Values estimated by a neural network (not simulated directly)

monoclinic RbCrV₂O₇(11-2) (P2/c), from the bulk band edges | ML-r²SCAN+U | IP 6.71 eV
KAsTeS (Cc), S vacancy | ML-HSE06 (remark: further charges may be stable) | E(+/0) - E_VBM 0.52 eV